* Mg3NiO4 (space group P4/mmm, No. 123): ML-r2SCAN static ε_r 10